Formula; Space group; Case; Functional; Result
IrSi2; P6222; (0001) surface; ML-r2SCAN; specific surface energy 1.64 J m-2
tetragonal potassium lithium selenide K7LiSe; P42/mcm; -; ML-PBEsol; electron-phonon resistivity at 300 K 7.8 μΩ cm